Estimates from a network trained on simulations (not calculations):

We ran ML-r2SCAN+rVV10 on SrAgPu2 (P4/nmm) and found that its minimum unscreened ħω_p over polarizations is 1.22 eV.